Approximate values from a learned model.

When Mn21Ge8Te6S3 (Imm2) is calculated with ML-r²SCAN, the shear elastic modulus is 20.5 GPa. We ran ML-r²SCAN on HfTcGe2 (Immm) and found that its shear elastic modulus is 90 GPa. When Li3Y4AgS16 (Fddd) is calculated with ML-r²SCAN, the shear elastic modulus is 25.2 GPa. We ran ML-r2SCAN+U on Mn11Pt12 intermetallic (P4/nmm) and found that its shear elastic modulus is 87 GPa. When the sodium scandium selenide Na7ScSe2 (R-3m) is calculated with ML-r²SCAN, the shear elastic modulus is 5.1 GPa. When HgGe2Se3 (Pmma) is calculated with ML-r²SCAN, the shear elastic modulus is 10.6 GPa. We ran ML-r²SCAN on Y2ZnIn8 (P4/mmm) and found that its shear elastic modulus is 19.6 GPa. When ScV2 intermetallic (Fd-3m) is calculated with ML-r²SCAN, the shear elastic modulus is 18.6 GPa. We ran ML-r²SCAN on ScCu2 intermetallic (Fd-3m) and found that its shear elastic modulus is 49.0 GPa. When Mg2AsP7O14 (P2_13) is calculated with ML-r²SCAN, the shear elastic modulus is 13.9 GPa. When Cu3Se2Br (Cc) is calculated with ML-r²SCAN, the shear elastic modulus is 14.1 GPa. We ran ML-r²SCAN on Ga2SbPt6Se9 (P-3m1) and found that its shear elastic modulus is 28.5 GPa. When Sc2ZnTc4 (P-4m2) is calculated with ML-r²SCAN, the shear elastic modulus is 40.6 GPa. When the gadolinium nickel germanide Gd3Ni6Ge2 (Im-3m) is calculated with ML-r²SCAN, the shear elastic modulus is 62 GPa. When Be7HgPo4Te4 (C2) is calculated with ML-r²SCAN, the shear elastic modulus is 32.3 GPa. When Hf3Ir2CuInSb2 (Imm2) is calculated with ML-r²SCAN, the shear elastic modulus is 72 GPa.